A fitted model's guesses for known or invented materials.

Within ML-r2SCAN+rVV10, MgCdTeSe [I2₁2₁2₁] is found to have a bulk modulus B of 45.0 GPa.